Estimated by a model fitted to DFT

According to ML-estimated r²SCAN+rVV10, a magnesium germanium phosphide (001) (I-42d)/MgMoN2(10-12) (P6_3/mmc) stack has an interfacial work of separation of 1.99 J/m^2.

At the ML-estimated r²SCAN+rVV10 level, Fm-3m Al(111) on R-3m Sb(01-15) shows an interfacial work of separation of 0.79 J/m^2.

According to ML-estimated r²SCAN+rVV10, K(110) on C(001) (diamond structure) (remark: this method failed its lab check) has an interfacial work of separation of 1 J/m^2.

According to ML-estimated r²SCAN+rVV10, P42/mnm SnO2(110) on Fm-3m GeTe(100) has an interfacial work of separation of 1.17 J/m^2.

At the ML-estimated r²SCAN+rVV10 level, an yttrium dodecaboride (100) (Fm-3m)/potassium(100) (Im-3m) stack shows an interfacial work of separation of 1.28 J/m^2.

According to ML-estimated r²SCAN+rVV10, a niobium(110) (Im-3m)/dysprosium dihydride (110) (Fm-3m) stack has an interfacial work of separation of 2.18 J/m^2.

According to ML-estimated r²SCAN+rVV10, a Ba3Nb2O8(01-12) (R-3m)/bismuth oxychloride (001) (P4/nmm) stack has an interfacial work of separation of 0.35 J/m^2.

According to ML-estimated r²SCAN+rVV10, a barium stannate (110) (Pm-3m)/bismuth oxyselenide (103) (I4/mmm) stack has an interfacial work of separation of 1 J/m^2.

According to ML-estimated r²SCAN+rVV10, P-3m1 Ti2O(01-11) on P63/mmc Re(10-11) has an interfacial work of separation of 4.46 J/m^2.

At the ML-estimated r²SCAN+rVV10 level, a LaPd3(111) (Pm-3m)/YIr2(111) (Fd-3m) stack shows an interfacial work of separation of 2.84 J/m^2.

At the ML-estimated r²SCAN+rVV10 level, a tantalum phosphide (101) (I4_1md)/AuZn(110) (Pm-3m) stack shows an interfacial work of separation of 2.37 J/m^2.

According to ML-estimated r²SCAN+rVV10, a Ti3AlC(110) (Pm-3m)/aluminum(100) (Fm-3m) stack has an interfacial work of separation of 3.9 J/m^2.